# Learned estimates of DFT results for real and hypothetical materials

crystal  space group  theory  estimated direct band gap [eV]
InCu2BrCl2  No. 11  ML-HSE06  2.99